Predictions of a model fitted to DFT for possibly hypothetical materials

According to ML-DFT (r2SCAN), Tb4Zn5Ge6 (Cmc21) has a states at Fermi level of 0.079 per eV per atom.
At the ML-DFT (r2SCAN) level, PrFePb (P-62m) shows a states at Fermi level of 0.532 per eV per atom.
At the ML-DFT (r2SCAN) level, In4MoN4 (Cmcm) shows a states at Fermi level of 0.136 per eV per atom.
According to ML-DFT (r2SCAN), Sc9Zn2Ge (P4/mmm) has a states at Fermi level of 0.75 per eV per atom.